formula; symmetry; system; method; remark; result
Li₂HfN₂; No. 186; Ag dopant on a Li site; an ML model of the study of a defect (r2SCAN, against HSE06's band edges, with one trapped carrier's self-interaction removed); further charges may be stable; defect's formation energy in mid-gap, under the growth that favours it 1.99 eV
Ca₂(Se₂O₅)(SeO₃); No. 2; Na at an interstitial site, in the growth limit that most favours this defect; ML-r2SCAN with HSE06 band edges; further charges may be stable; formation energy with Fermi level in mid gap 1.37 eV
Mg₃TeSe₂; No. 9; Ag dopant on a Se site; an ML model of the study of a defect (r2SCAN, against HSE06's band edges); further charges may be stable; defect's formation energy in mid-gap, under the growth that favours it 2.36 eV
Sb₂Se₃; No. 62; Te dopant on a Sb site, in the growth limit that most favours this defect; ML-r2SCAN+rVV10 with HSE06 band edges; further charges may be stable; formation energy with Fermi level in mid gap 0.42 eV
Mg₃Hg₂Te₄S; No. 40; Te antisite on the Hg site, in the growth limit that most favours this defect; ML-r2SCAN+rVV10 with HSE06 band edges; further charges may be stable; formation energy with Fermi level in mid gap 1.40 eV
LaCuOS; P4/nmm; Zr on La's site, in the growth that favours it most; ML-r2SCAN with HSE06 band edges; further charges may be stable; formation energy with Fermi level in mid gap 1.39 eV
Ag₂ZnSiSe₂S₂; No. 5; Br dopant on a Se site, in the growth limit that most favours this defect; ML-r2SCAN with HSE06 band edges; further charges may be stable; formation energy with Fermi level in mid gap 0.93 eV
AgPb₃GeSe₄Br₃; No. 173; As dopant on a Se site; an ML model of the study of a defect (r2SCAN, against HSE06's band edges, with one trapped carrier's self-interaction removed); further charges may be stable; defect's formation energy in mid-gap, under the growth that favours it 0.78 eV
RhPSe; No. 198; P vacancy, in the growth limit that most favours this defect; ML-r2SCAN with HSE06 band edges; further charges may be stable; formation energy with Fermi level in mid gap 2.31 eV
Al₁₂C₅S₈; No. 82; Al antisite on the C site, in the growth limit that most favours this defect; ML-r2SCAN+rVV10 with HSE06 band edges; further charges may be stable; formation energy with Fermi level in mid gap 3.55 eV
Ba₄SnSiS₈; No. 26; Si antisite on the Sn site, in the growth limit that most favours this defect; ML-r2SCAN+rVV10 with HSE06 band edges; further charges may be stable; formation energy with Fermi level in mid gap -0.12 eV
CaSb₂Te₄; No. 2; H at an interstitial site, in the growth limit that most favours this defect; ML-r2SCAN+rVV10 with HSE06 band edges; further charges may be stable; formation energy with Fermi level in mid gap 1.48 eV
BaMgTe₂O₇; No. 40; F dopant on an O site, in the growth limit that most favours this defect; ML-r2SCAN with HSE06 band edges; further charges may be stable; formation energy with Fermi level in mid gap 0.49 eV
Mo₂Se₃S; No. 156; S antisite on the Se site, in the growth limit that most favours this defect; ML-r2SCAN+rVV10 with HSE06 band edges; further charges may be stable; formation energy with Fermi level in mid gap -0.05 eV
LaMo₂SbO₉; No. 15; Ca dopant on a La site; an ML model of the study of a defect (r2SCAN, against HSE06's band edges, with one trapped carrier's self-interaction removed); further charges may be stable; defect's formation energy in mid-gap, under the growth that favours it 0.85 eV
α-Bi₂Mo₃O₁₂; -; vanadium dopant on a Bi site; an ML model of the study of a defect (r2SCAN, against HSE06's band edges); further charges may be stable; defect's formation energy in mid-gap, under the growth that favours it 1.64 eV
CdSrMg2O2Se2; P21; Sc on Sr's site, in the growth that favours it most; ML-r2SCAN with HSE06 band edges; further charges may be stable; formation energy with Fermi level in mid gap 1.08 eV
MgTe₂O₅; No. 60; Fe dopant on a Mg site, in the growth limit that most favours this defect; ML-r2SCAN with HSE06 band edges; further charges may be stable; formation energy with Fermi level in mid gap 0.71 eV
Cd₂MgO₃; No. 164; Mg antisite on the Cd site, in the growth limit that most favours this defect; ML-r2SCAN with HSE06 band edges; further charges may be stable; formation energy with Fermi level in mid gap 0.07 eV
IrSiTe₃; No. 148; H at an interstitial site; an ML model of the study of a defect (r2SCAN+rVV10, against HSE06's band edges); further charges may be stable; defect's formation energy in mid-gap, under the growth that favours it 1.50 eV
LiGaTeS; No. 9; N dopant on a S site; an ML model of the study of a defect (r2SCAN+rVV10, against HSE06's band edges); further charges may be stable; defect's formation energy in mid-gap, under the growth that favours it 1.62 eV
stannite Cu₂HgSnS₄; -; H at an interstitial site; an ML model of the study of a defect (r2SCAN, against HSE06's band edges); further charges may be stable; defect's formation energy in mid-gap, under the growth that favours it 1.14 eV
H₂CdSnSeS₃; No. 8; Sn vacancy, in the growth limit that most favours this defect; ML-r2SCAN+rVV10 with HSE06 band edges; further charges may be stable; formation energy with Fermi level in mid gap 2.58 eV
ZnWO₃F₂; No. 63; Cl dopant on an O site, in the growth limit that most favours this defect; ML-r2SCAN with HSE06 band edges; further charges may be stable; formation energy with Fermi level in mid gap 0.12 eV
Hg₃ZrSi₂O₉; No. 14; Pd dopant on a Hg site, in the growth limit that most favours this defect; ML-r2SCAN with HSE06 band edges; further charges may be stable; formation energy with Fermi level in mid gap 0.90 eV
Ga₄As₃P; No. 25; Si dopant on a P site, in the growth limit that most favours this defect; ML-r2SCAN+rVV10 with HSE06 band edges; further charges may be stable; formation energy with Fermi level in mid gap 0.12 eV
Ba₅Pt₂O₉; No. 150; H at an interstitial site, in the growth limit that most favours this defect; ML-r2SCAN with HSE06 band edges; further charges may be stable; formation energy with Fermi level in mid gap 1.15 eV
BeTiN₂; No. 33; N vacancy, in the growth limit that most favours this defect; ML-r2SCAN with HSE06 band edges; further charges may be stable; formation energy with Fermi level in mid gap 0.97 eV
Na₂BeSe₂; No. 115; Be antisite on the Na site, in the growth limit that most favours this defect; ML-r2SCAN+rVV10 with HSE06 band edges; further charges may be stable; formation energy with Fermi level in mid gap 0.95 eV
Sr₅P₈; No. 12; S dopant on a P site, in the growth limit that most favours this defect; ML-r2SCAN+rVV10 with HSE06 band edges; further charges may be stable; formation energy with Fermi level in mid gap 0.95 eV
ZnGeO₃; No. 62; As dopant on a Ge site; an ML model of the study of a defect (r2SCAN, against HSE06's band edges, with one trapped carrier's self-interaction removed); further charges may be stable; defect's formation energy in mid-gap, under the growth that favours it 0.00 eV
Ho₄CdGaAgSnS₁₁; No. 13; Sn antisite on the Ga site, in the growth limit that most favours this defect; ML-r2SCAN with HSE06 band edges; further charges may be stable; formation energy with Fermi level in mid gap 0.37 eV